Rough figures, taken from calculations and perturbed at random.

With approximate HSE06+SOC, the VBO (InP relative to In0.8125Ga0.1875As0.0625P0.9375) for the InP–In0.8125Ga0.1875As0.0625P0.9375 heterointerface grown on InAs0.25P0.75(110) is 0.0 eV.
Method: approximate HSE; property: pairing energy for neutral pair from neutral constituents (> 0 is attractive); structure: the tin–vacancy complex (SnGa–VGa) in β-Ga2O3 (remark: Sn_Ga–v_Ga can rearrange into a lower defect; v_Ga can rearrange into a lower defect); value: about 3.29 eV.
The approximate PBE0 (0/2-) level relative to the valence band maximum for the aluminum–aluminum complex (AlHf–AlHf) in monoclinic HfO2 is about 1.9 eV.
With approximate HSE, the (+/0) level relative to the valence band maximum for the gallium–lanthanum complex (GaAl–LaAl) in α-Al2O3 is about 0.89 eV.
